Crystal; Method; Remark; Formation energy per atom [eV atom⁻¹]
48.4SnO2–23.7TeO2–20.4ZrO2–7.5In2O3 glass (mol%); ML-r2SCAN+rVV10; a learned potential made the glass; -2.0
amorphous Sn82As8Zn6Si4 oxide; ML-r2SCAN+rVV10; a learned potential made the glass; -1.8
74.9SiO2–17B2O3–8.2ZrO2 glass (mol%); ML-r2SCAN+rVV10; a learned potential made the glass; -2.9
amorphous Ga35Sb11Sn6Te48; ML-r2SCAN+rVV10; a learned potential made the glass; -0.2
Ge0.53Ta0.47O1.767N0.312 glass; ML-r2SCAN+rVV10; a learned potential made the glass; -2.1
non-crystalline Co54B37Mo9; ML-r2SCAN; a learned potential made the glass; 0.0
77Al2O3–23SrO glass (mol%); ML-r2SCAN+rVV10; a learned potential made the glass; -3.3
amorphous Zr54Ti46 oxide; ML-r2SCAN+rVV10; a learned potential made the glass; -3.5
non-crystalline Ti46Ni19Ta35; ML-r2SCAN; a learned potential made the glass; 0.0
Sb43Te43S14 glass; ML-r2SCAN+rVV10; a learned potential made the glass; 0.0
Ge4As10Se69S17 glass; ML-r2SCAN+rVV10; a learned potential made the glass; 0.0
48.2SnO2–26.7ZnO–22.6ZrO2–2.6In2O3 glass (mol%); ML-r2SCAN+rVV10; a learned potential made the glass; -2.2
69ZnO–23HfO2–8MgO glass (mol%); ML-r2SCAN+rVV10; a learned potential made the glass; -2.3
54SiO2–31HfO2–14.9Li2O glass (mol%); ML-r2SCAN+rVV10; a learned potential made the glass; -3.1
55.2HfO2–31.2TeO2–9.4SrO–4.2Bi2O3 glass (mol%); ML-r2SCAN+rVV10; a learned potential made the glass; -2.7
Ni66N15P19 glass; ML-r2SCAN; a learned potential made the glass; -0.2
amorphous Bi86C10Al4 oxide; ML-r2SCAN+rVV10; a learned potential made the glass; -1.4
B46H20Si24N10 glass (density 2.299 g/cm³); ML-r2SCAN+rVV10; a learned potential made the glass; 0.0
46.8SiO2–36.2SnO2–6.4Ga2O3–10.6ZnO glass (mol%); ML-r2SCAN+rVV10; a learned potential made the glass; -2.3
79.5SiO2–12Y2O3–8.4P2O5 glass (mol%); ML-r2SCAN+rVV10; a learned potential made the glass; -3.1
Si7Sb14S79 glass; ML-r2SCAN+rVV10; a learned potential made the glass; -0.1
67.1ZnO–17.6Ta2O5–15.3WO3 glass (mol%); ML-r2SCAN+rVV10; a learned potential made the glass; -2.3
Si0.92B0.08O1.149N0.541 glass; ML-r2SCAN+rVV10; a learned potential made the glass; -2.2
amorphous Hf44Zr31Ga25 oxynitride with 29% N; ML-r2SCAN+rVV10; a learned potential made the glass; -2.8